Rough figures, taken from calculations and perturbed at random

crystal, space group, case, method, remark, result
HfO2, Pca21, Sr substituting for Hf immediately neighbouring a single H interstitial, approximate HSE06, -, binding energy of the complex formed via Sr_Hf(-2) + H_i(+1) → Sr_Hf–H_i(-1) 0.43 eV
zinc-blende InP, -, complex of O replacing a P atom and a vacant In site, approximate HSE06, O_P–v_In(+4) can rearrange into a lower defect; the host may rearrange around O_P–v_In(+4); O_P–v_In(+2) can rearrange into a lower defect; O_P–v_In can rearrange into a lower defect; the host may rearrange around O_P–v_In(+2); at or just beyond a band edge in HSE06, transition level above valence band (+4/+2) 0.09 eV
germanium, -, Bi substituting for Ge and C substituting for Ge side by side, approximate HSE06, -, binding energy of the neutral pair 0.3 eV
Si-I, -, nearest-neighbour configuration of F at an interstitial site and the Si vacancy, approximate HSE06, -, energy gain upon v_Si(-1) + F_i(+1) → v_Si–F_i(0) 2.87 eV
wurtzite GaN, -, first-neighbour pair formed by a single C atom replacing Ga and Mg on the Ga sublattice, approximate HSE06, -, pair binding energy for a Fermi level at the valence band's top 1.24 eV
"hafnon, HfSiO4", -, nearest-neighbour configuration of F substituting for O and the P-on-Si substitution, approximate HSE06, the host may rearrange around F_O(-1), charge-conserving binding energy for F_O(-1) + P_Si(+1) → F_O–P_Si(0) 2.46 eV
bixbyite In2O3, Ia-3, Al at an In site next to a Si atom occupying an In site, approximate HSE06, -, transition level above valence band (+2/+1) 0.54 eV
fcc Pt, -, vacancy-mediated W_Pt (V_Pt partner), approximate r2SCAN, -, hopping barrier for long-range diffusion (in all three dimensions) 3.35 eV
A-type La2O3, -, N substituting for O and one H atom in an interstitial position on neighbouring sites, approximate HSE06, -, binding energy for all-neutral constituents 4.72 eV
cubic Sc2O3, -, vacancy on the Sc sublattice directly beside N at a site normally held by O, approximate HSE06, -, "complex binding energy, N_O(+2) + v_Sc(0) → N_O–v_Sc(+2) 5.28 eV"
Al2O3, R-3c, "Cl(O) diffusing via V(O) with charge +3, corundum", approximate HSE06, -, migration energy (in all three dimensions) 1.78 eV
"SiGe, ordered as zinc blende (the real alloy is random)", -, 1NN complex of an interstitial O atom with an extra F atom between lattice sites, approximate HSE06, F_i(+1) can rearrange into a lower defect; F_i can rearrange into a lower defect, binding energy for F_i(+1) + O_i(0) → F_i–O_i(+1) 0.9 eV
beta-Ga2O3, C2/m, Sn_Ga-Zr_Ga pair, approximate HSE06, -, charge-conserving binding energy for Sn_Ga(+1) + Zr_Ga(+1) → Sn_Ga–Zr_Ga(+2) -0.23 eV
ZnTe, F-43m, "Si(Zn) diffusing via V(Zn) in the 0 charge state, zinc-blende", approximate r2SCAN, -, migration enthalpy (in all three dimensions) 1.77 eV
wurtzite AlN, -, Ge occupying one Al site immediately neighbouring one Zn atom in place of a host Al atom, approximate HSE06, -, ε(+1/0) above the valence band maximum 0.29 eV
HfZrO4, Pc, "B migration by the interstitial mechanism, ordered ferroelectric, charge -1", approximate r2SCAN, -, migration barrier (along [0 0 1]) 1.08 eV